an ML model of a learned potential predicts that amorphous SbTeSe (atomic ratio Sb:Te:Se = 24:41:35) has a mass density of 5.54 g/cc.
ML-r²SCAN predicts that tetragonal Au₄MnPt₄ (I4/mmm, tetragonal) has a ΔHf of -0.17 eV/atom.
ML-HSE gives tetragonal MgRuSn₄ (I4/mcm, tetragonal) a predicted VBM–CBM gap of 0.00 eV.
ML-r²SCAN predicts that a crystalline C₃Mo/amorphous ZrO₂ stack (remark: a learned potential made the glass; this method failed a lab check) has an effective work function of 4.16 eV.